Compound & Symmetry & Functional & Remark & Result \\
\hline
Si₂BAs & I-42d, #122 & ML-r2SCAN+rVV10 & - & lattice contribution to the thermal conductivity at 300 K (directional average, single isotope per element, r2SCAN + BTE) 107 W/(m·K) \\
glassy germanium-antimony-tellurium-selenium (24 at.% Ge, 8 at.% Sb, 52 at.% Te and 16 at.% Se) & - & ML-HSE & a learned potential made the glass & estimated band gap E_g excluding band-tail states 1.39 eV \\
glassy Ge₂₁.₆Y₁₀.₆Al₇.₁O₄₃.₂N₁₇.₆ & - & ML-r2SCAN+rVV10 & a learned potential made the glass & ρ 4.66 g/cm^3 \\
Ag(001)/GeO₂(0001) (quartz structure) interface & - & ML-r2SCAN+rVV10 with HSE06 band edges & - & n-type Schottky barrier height 0.22 eV \\
LiCa2NiN2 & Pmmm & ML-r²SCAN & - & estimated E_gap 0.00 eV \\
Tl₃Be/SiO₂ stack & - & ML-r²SCAN & a learned potential made the glass; this method failed a lab check & effective metal work function 3.69 eV \\
CuCa3V16O36 & P1 & ML-r2SCAN+U & - & formation energy -2.51 eV atom⁻¹ \\
YLu₃Fe₇Si₃C₅ & Cmcm, #63 & ML-r2SCAN, quasi-harmonic to first order & - & r²SCAN orientation-averaged coefficient of linear thermal expansion at 300 K 7.5 ppm/K \\